Approximate values from a learned model for real and hypothetical materials:

Ca2Y2Mg3Co4Rh5 (space group P4/mmm, No. 123) by ML-r2SCAN meta-GGA -> intraband plasma frequency 3.18 eV
KLi2AsS4 (space group I-42m, No. 121), temperature: 300 K by ML-r2SCAN+rVV10 -> phonon thermal conductivity of the isotopically pure crystal 2.04 W/m·K
Pnma Bi2S3(100) contacted by Im-3m Mo(100) by ML-r2SCAN+rVV10 with HSE06 band edges (remark: this method failed a lab check) -> barrier height Φ_Bn 0.14 eV
bilayer of Mn2MoSe4 by ML-r2SCAN+rVV10 (remark: this method failed a lab check) -> interfacial work of separation 0.374 J m-2